Compound  Symmetry  Case  Method  Remark  Result
Zr(10-11) grown on LaGa2(10-12)  -  -  ML-r2SCAN+rVV10  this method failed a lab check  work of separation (WoS) 2.89 J/m2
Al1 Ir1 Zr1  Amm2, No. 38  -  ML-DFT-r2SCAN  -  modulus of elasticity in shear 84 GPa
Nb3Au/AlN(10-10) Schottky junction  -  -  ML-DFT-r2SCAN  -  interface energy per unit area 2.13 J/m2
Hg1 Na1 P1  Pbca, No. 61  (001) slab  ML-DFT-r2SCAN  -  ionization energy 3.50 eV
amorphous TiO2-MgO (molar ratio 52:48)  -  -  ML-r2SCAN+rVV10  a learned potential made the glass  formation energy per atom (E_form) -3.19 eV/atom
Ga8Al7BiAs8P8  P1  -  ML-DFT-r2SCAN  -  electronic contribution to the dielectric constant from r2SCAN 10.6
As1 C1 Th2  P63/mmc, No. 194  Th and As on each other's sites, charge: 0  ML-DFT-r2SCAN  -  ΔE for site exchange of a nearby atom pair 6.73 eV
C3 Mo1 Na4 O11  Cc, No. 9  -  ML-DFT-HSE06  -  predicted E_gap 4.78 eV
Pnma TiSi(001) on P63/mmc WSe2(0001)  -  -  ML-r2SCAN+rVV10 with HSE06 band edges  this method failed a lab check  n-type barrier height 0.38 eV
AlIn2O4  Fd-3m  -  ML-DFT-r2SCAN  -  B0 162 GPa
TaVN  P2/m  (10-2) surface  ML-DFT-r2SCAN  -  work function φ 3.79 eV
amorphous Si0.78Bi0.22O0.6N0.86  -  -  ML-r2SCAN+rVV10  a learned potential made the glass  formation energy per atom (E_form) -1.57 eV/atom